Estimates, from a fitted model

ML-estimated volume per atom [Å³ per atom]:
NbBi₄BrO₈: 15.97
ErCs3SiS3O14: 16.82
Ho₆O₂₃: 12.25
Cs₄SN₂O₂: 28.8
Na₃Nd₁₄Sb₆O₃₆: 13.77
LiCo2F6: 10.89
B₁.₂₅Ga₀.₇₅O₃: 8.97
Sr₁₉Cu₈N₇: 27.3
RbAgBi2As4: 29.0
NaErAsO₄F: 12.79
Nd₄PdO₇: 14.52
Au₄Si₂₀Ag₃: 18.52
Mn₄Ce₃Sn₄: 23.3
Pb₀.₉₂Ba₀.₀₈Zr₀.₁₄Ti₀.₅₆Pd₀.₃O₃: 13.38
P4/mbm Y2SbP2: 23.0
K₂MnH₂Cl₄O: 21.0
Ho₂AlCu₂: 19.88
orthorhombic RbNb₃VBr₀.₆Cl₁₀.₄ (Pnma, no. 62): 23.8
Li₂VCl₄: 19.70
CsBi₃As₃O₁₂: 15.73
Ag₁₀Te₄Br₂.₈₅Cl₀.₁₅: 24.4
Ca2Al5BrO9: 13.41
Zr₂Ir₃Se₃O₁₃: 13.64
Te₀.₇₅Se₀.₂₅: 31.2
GdZn₂FeO₄: 12.50
PH8Ti5SNO3: 9.73
MnNb₆Ca₆: 26.5
TeV6H30N6O24: 9.61
GeH8N2Cl6O: 14.90
Tb₅Mg₂₄: 24.8
Ti4As3: 16.37
cubic P₂CuNi (Pm3̄m, no. 221): 13.79